Approximate values from a learned model for possibly hypothetical materials (not simulated directly):

[ML-DFT (r2SCAN)] hexagonal yttrium titanium gallium carbide (YTi3GaC3) in P-6c2, No. 188 (remark: without LO-TO splitting): highest zone-center phonon frequency = 682 cm-1
[ML-DFT (r2SCAN)] orthorhombic yttrium cobalt gallium germanide (Y2CoGaGe5) in Amm2, No. 38: phonon-limited resistivity at 300 K = 46.3 μΩ cm
[an ML model of the study of a defect (r2SCAN+rVV10, against HSE06's band edges)] orthorhombic gold indium sulfide (AuInS2) in Pccm, No. 49, H interstitial (H_i) (remark: further charges may be stable): defect's formation energy in mid-gap, under the growth that favours it = 1.37 eV
[ML-r2SCAN+rVV10] Al2GeSe in I-42d, (110) surface: ionization energy = 5.21 eV
[ML-DFT (r2SCAN)] tetragonal calcium ruthenium indium phosphide (Ca3RuInP4) in P4/nmm, No. 129, (102) surface: surface energy = 0.70 J/m2
[ML-r2SCAN+rVV10] tetragonal TiAl(110)/rhombohedral RbLaO2(10-14) (remark: this method failed a lab check): work of separation = 1.17 J/m²
[ML-DFT (r2SCAN)] orthorhombic GeIr2Ni4P in Pmc2_1, No. 26: shear modulus = 69 GPa
[ML-DFT (r2SCAN)] (130)-oriented orthorhombic intermetallic PrAuGa3 surface in Cmcm, No. 63: surface energy = 0.97 J/m2
[ML-DFT (r2SCAN)] TiB2/SiGe(110) metal-semiconductor junction: interface energy = 2.04 J/m²
[ML-r2SCAN+rVV10] tetragonal lanthanum nickel antimonide (La4NiSb5) in P4mm, No. 99: estimated band gap = 0.00 eV
[ML-DFT (r2SCAN)] NiSi2/β-Ga2O3(100) metal-semiconductor junction: interface energy = 0.50 J/m²
[ML-DFT (r2SCAN)] crystalline TaTcN2 on an a-HfO2 substrate (remark: a learned potential made the glass): unrelaxed work of separation = 1.98 J/m²
[ML-DFT (r2SCAN)] (100)-oriented tetragonal intermetallic BaIn6Sn surface in P4/mmm, No. 123: surface energy = 0.45 J/m2
[an ML model of a dielectric-dependent hybrid + SOC] β-Al0.25Ga1.75O3/β-Al0.75In0.5Ga0.75O3 on β-Al0.75Ga1.25O3(010) (remark: this method failed a lab check): electron barrier from the first layer into the second = -0.38 eV
[ML-r2SCAN, quasi-harmonic to first order] monoclinic BeCaCu2MnTi in P2_1/c, No. 14: mean linear thermal expansion at 300 K by r2SCAN = 13.5 10⁻⁶/K
[ML-DFT (r2SCAN)] rhombohedral mercury gallium sulfide (HgGa2S4) in R-3m, No. 166: electronic permittivity = 6.10